Within ML-r²SCAN+D4, Bi4PbSe4 in P-3m1 is found to have an estimated band gap Eg of 0.0 eV.
The (30-31) surface of NaLi2Pb3 in P6/mmm was studied in ML-r2SCAN, where its surface energy equals 0.4 J/m2.
Within ML-r2SCAN, crystalline W3Pt on amorphous Al2O3 with 2 O/nm² between them (remark: a learned potential made the glass) is found to have an ideal work of separation with unrelaxed surfaces of 2.3 J/m2.
Ba5Sc3Zn29 in R-3m was studied in ML-r2SCAN, where its estimated band gap Eg equals 0.0 eV.
Within ML-HSE06, interstitial H in AgHgBeInTe4 in I-4 (remark: further charges may be stable) is found to have a (1+/0) charge transition level above the VBM of 1.0 eV.
Within ML-r2SCAN, the (01-2) face of Cs2SnS in No. 2 is found to have a surface energy of 0.1 J/m2.
A neutral Sb vacancy in BiPdSbO6 in P312 (Sb-rich) was studied in ML-r2SCAN, where its energy of formation equals 9.4 eV.
Within ML-r²SCAN+rVV10, glassy indium-nitrogen (22 at.% In and 78 at.% N, ρ = 2.714 g/cm³) (remark: a learned potential made the glass) is found to have an energy of formation from the elements of 0.2 eV atom⁻¹.
The (107) face of Sr5Ca2 in No. 139 was studied in ML-r2SCAN, where its electron work function equals 2.7 eV.
Within ML-r2SCAN, a dilute Ti impurity in Pt in No. 225 is found to have a solution energy E_sol (elemental solute reference) of -4.1 eV.
Within ML-HSE06, on the structure from r²SCAN+U, Ra7SiBi2O6 in No. 2 is found to have a HSE06 electronic dielectric constant of 5.5.
SrGd2O4(001) on top of WP2(010) was studied in ML-r²SCAN+rVV10 (remark: this method failed a lab check), where its work of separation (WoS) equals 1.1 J/m2.
Within ML-r²SCAN+rVV10 with HSE06 band edges, Co on In's site in In2Te3 in I41md (in the growth that favours it most) (remark: further charges may be stable) is found to have a formation energy for EF in the middle of the band gap of 0.8 eV.
RbKMoS4 in No. 11 was studied in ML-DD-RSH-CAM with spin-orbit coupling, where its estimated band gap Eg equals 3.3 eV.
Within ML-r2SCAN, Fe3Al3Si2 in Pnna is found to have an intraband plasma frequency of 1.6 eV.
Ba2TeF6 in No. 5 was studied in ML-r²SCAN+rVV10, where its shear modulus μ equals 19 GPa.